To the reader: each result here is what a machine-learned model estimates the named functional would give, not a calculation or measurement. Some random noise has been added.

The predicted best-site segregation energy for an extra Ag atom between lattice sites at the interface of EuSi2 on Ge(110) (remark: an idealized interface), using surrogate r2SCAN, is about -2.01 eV.
The short answer is that the surrogate HSE06 pair binding energy for interstitial Al in the first coordination shell of Ag at an interstitial site in tetragonal SrTiO3 (remark: all defects neutral) is about 0.4 eV.
In this work, the segregation energy (minimum dopant energy over interface sites minus its energy within the semiconductor) for the B-on-Si substitution at the buried interface of amorphous Dy0.9Si0.1O1.55-covered SiGe(001) (remark: an idealized interface; a learned potential made the glass) at the surrogate r2SCAN level is -0.2 eV.
Density functional theory with surrogate r2SCAN puts the segregation energy (final minus initial energy as the dopant leaves the semiconductor interior for the best interface site) for V3Pd on Si(111) with an interstitial Nb atom at the interface (remark: an idealized interface) at -3.2 eV.
With surrogate HSE06, the total association energy (energy released when the vacancy and all dopants come together, all species neutral) for a single Bi3GaV defect in silicon is about 6.8 eV.
If surrogate HSE06 is used for an extra F atom between lattice sites directly beside the Ru-on-Ge substitution in SiGe (F-43m), the resulting pair binding strength (energy by which the neutral pair lies below its separate neutral constituents) is 0.9 eV.
In the case of the nearest-neighbour configuration of Cu on a host lattice site and C at a site normally held by Ge in germanium, the pairing energy (isolated neutral defects minus neutral pair, positive if bound) from surrogate HSE06 is 0.2 eV.
With surrogate r2SCAN, the solute segregation energy (energy with the dopant at its preferred interface site less that with it in the semiconductor) for interstitial Zn at the boundary between Ge(111) and a film of Pt3Si (remark: an idealized interface) is -2.49 eV.
For SiGe, ordered as zinc blende (the real alloy is random) with Bi substituting for Ge sitting right next to a single Ru interstitial, the pair binding strength (energy by which the neutral pair lies below its separate neutral constituents) at the surrogate HSE06 level of theory is 0.2 eV.
Here the binding energy for the nearest-neighbour pair of a single N atom replacing Te and one F atom in an interstitial position in ZnTe (F-43m) (remark: all defects neutral) is given by surrogate HSE06 as about 0.9 eV.
The segregation energy (energy change on moving the dopant from inside the semiconductor to its most stable interface site) for Ni at an interstitial site at the interface of Pd2Ge on Ge(111) (remark: an idealized interface), according to surrogate r2SCAN, is -1.7 eV.
For a system consisting of the complex formed when an interstitial F atom joins the vacancy-dopant cluster Ga3V in Ge (Fd-3m), the surrogate HSE06 incremental binding energy (separate cluster and interstitial minus the combined complex, all neutral) is about 2.8 eV.
With exchange and correlation described by surrogate HSE06, the total vacancy-dopant binding energy for a vacant site bordered by one Ga and three Mg in substitutional positions in germanium (remark: all defects neutral) is 4.06 eV.
The neutral binding energy (referenced to the two isolated neutral defects, positive if pairing is favoured) for O at a site normally held by Se and an interstitial H atom in adjacent positions in the zinc-blende ZnSe lattice, according to surrogate HSE06, is 2.0 eV.
For a single P atom replacing Si placed at the Be (hcp)-on-Si(110) interface (remark: an idealized interface), the bulk-to-interface segregation energy expected from surrogate r2SCAN is -1.2 eV.
The surrogate HSE06 number for the binding energy (energy released when two neutral defects form a neutral pair) of a complex of interstitial C and Mg occupying one Ge site at nearest-neighbour separation in germanium is 2.2 eV.
If you need the pair binding energy (neutral charge states, negative if unbound) for one N atom in place of a host O atom in the first coordination shell of As substituting for O in LaAlO3, surrogate HSE06 gives 1.3 eV.
